hexagonal DyCdIn (space group No. 186) by ML-r²SCAN → resistivity ρ at 300 K 20.1 μΩ-cm
cubic Ti10V5Fe12P12 (space group No. 225) by ML-r²SCAN → average linear thermal expansion coefficient at 300 K 8.6 ppm/°C
orthorhombic Ba2Co2O5 (space group No. 25), temperature: 300 K by ML-r²SCAN → kL (no isotope scattering) 2.62 W/m·K
GaGeTeS glass (atomic ratio Ga:Ge:Te:S = 12:38:24:26) by an ML model of a learned potential → density (d) 4.53 g cm⁻³
monoclinic GaAl2As3 (space group No. 9), substitutional Mg impurity at the Ga site by ML-HSE (remark: further charges may be stable) → E(0/1−) - E_VBM 0.02 eV
Rb2Na2Zn3S6 (space group P21/c) by ML-r²SCAN → G-modulus 15.9 GPa
Si–Mg–O–N glass (30.3 at.% Si, 9.1 at.% Mg, 42.4 at.% O and 18.2 at.% N) by ML-r2SCAN+rVV10 (remark: a learned potential made the glass) → energy of formation -2.34 eV/atom
orthorhombic Nd2PdPb(010) slab (space group No. 31) by ML-r2SCAN+rVV10 → E_vac − EF 3.23 eV